ML estimates for real and hypothetical materials (not first-principles results).

Within ML-r²SCAN, the a-HfO₂/OsRu interface, interfacial oxygen 7 nm⁻² (remark: a learned potential made the glass) is found to have a unrelaxed work of separation of 1.97 J/m². the a-HfO₂/Sn₃Pd interface was studied in ML-r²SCAN (remark: a learned potential made the glass), where its unrelaxed work of separation equals 0.43 J/m². Within ML-r²SCAN, the a-SiO₂/crystalline Zr₃AlC₄ interface (remark: a learned potential made the glass) is found to have a unrelaxed work of separation of 2.22 J/m². Within ML-r²SCAN, Ir3Sr on amorphous ZrO2 (remark: a learned potential made the glass) is found to have a unrelaxed work of separation of 2.34 J/m². the a-Al₂O₃/V₃Al interface was studied in ML-r²SCAN (remark: a learned potential made the glass), where its unrelaxed work of separation equals 2.00 J/m². the a-ZrO₂/largely disordered PbZn interface was studied in ML-r²SCAN (remark: a learned potential made the glass), where its unrelaxed work of separation equals 0.49 J/m². the a-Al₂O₃/largely disordered Al₃Be interface, interfacial oxygen 4.5 nm⁻² was studied in ML-r²SCAN (remark: a learned potential made the glass), where its unrelaxed work of separation equals 2.70 J/m². Ru3Ga on amorphous HfO2 was studied in ML-r²SCAN (remark: a learned potential made the glass), where its unrelaxed work of separation equals 1.57 J/m².